ML-r2SCAN with HSE06 band edges predicts that substitutional Al on the Zn site in schafarzikite-type zinc antimonite (optimal growth conditions for forming the defect) (remark: further charges may be stable) has a midgap formation energy of -0.11 eV.

ML-DFT-r2SCAN predicts that InGaAs₂ (110) covered by YH₂ has an energy per unit interface area of -0.19 J/m^2.

ML-r2SCAN+D4 predicts that the (001) surface of PtTe₃ (space group P2₁/m, monoclinic) has a γ_surf of 0.21 J/m^2.

ML-DFT-r2SCAN gives CaCrH₅ (space group Pnma, orthorhombic) a hole effective mass of 4.1 mₑ.

ML-DD-RSH-CAM gives a Se antisite on the Zn site in Zn₂CrPSeS₅ (space group Cm, monoclinic) (remark: further charges may be stable) a (+/0) defect level above the top of the valence band of 0.70 eV.

ML-HSE06 + SOC predicts that the Al₀.₉₃₇₅In₀.₀₆₂₅N–Ga₀.₇₅Al₀.₂₅N heterointerface on a (0001) GaN substrate (remark: this method failed a lab check) has a VBO (In₀.₀₆₂₅Al₀.₉₃₇₅N − Al₀.₂₅Ga₀.₇₅N) of -0.35 eV.

ML-DFT-r2SCAN gives Ba₃MgCd₂Si₃Te₁₂ (space group P4̄2m, tetragonal) (for T = 300 K) a lattice contribution to thermal conductivity in the isotopically pure limit of 0.73 W m⁻¹ K⁻¹.

ML-DFT-r2SCAN predicts that Hf₄Cd₂O (space group P4/n, tetragonal) has a predicted band gap of 0.00 eV.